Estimated by a model fitted to DFT

Fm-3m Cs2TeBr6(100) on Fm-3m LiF(100); ML-predicted r²SCAN+rVV10; work of interfacial separation 0.13 J/m2
film of Cu(001) on Ca-terminated CaZrO3(010); ML-predicted r²SCAN+rVV10 (remark: this method failed a lab check: a work of adhesion's change between two substrates); work of separation (WoS) 1.11 J/m2
P4/mbm Ta3B2(110)/Pm-3m LaZn(110) interface; ML-predicted r²SCAN+rVV10; work of interfacial separation 3.35 J/m2
P4/mbm YB4(100)/Fddd RuAl2(001) interface; ML-predicted r²SCAN+rVV10 (remark: this method failed a lab check: work of separation); work of interfacial separation 2.37 J/m2